Estimates for ideal, clean interfaces

hexagonal YSi2(11-20) grown on YGe(010) was studied in surrogate r2SCAN+rVV10, where its work of separation equals 1.59 J/m².
the orthorhombic perovskite-structured LaGaO3(010)/CuAu(101) interface was studied in surrogate r2SCAN+rVV10 (remark: this method failed a lab check: a work of adhesion's change between two substrates), where its work of separation equals 1.58 J/m².